Estimates for ideal, clean interfaces

* L12 NbRh3(100) with an orthorhombic Y3Ge5(011) overlayer: ML-r2SCAN+rVV10 W_sep 4.19 J m⁻²
* perovskite CaSnO3(001) with a trigonal BaMg2Bi2(10-11) overlayer: ML-r2SCAN+rVV10 W_sep 1.09 J m⁻²